## Sr2InGaS5 (strontium indium gallium sulfide) [Cmc21]
ML-r²SCAN+rVV10 shifted to the HSE06 gap results
estimated onset above band gap: 0.224 eV